Estimates from a network trained on simulations for materials that may not exist (not simulated directly)

When zinc (0001)/Mo-terminated A15-type trimolybdenum silicide (001) is calculated with ML-r2SCAN+rVV10 (remark: this method failed a lab check), the work of separation is 2.70 J/m2.
We ran ML-r2SCAN+rVV10 on lead (001)/scheelite-type strontium molybdate (001) (remark: this method failed a lab check) and found that its work of separation is 0.31 J/m2.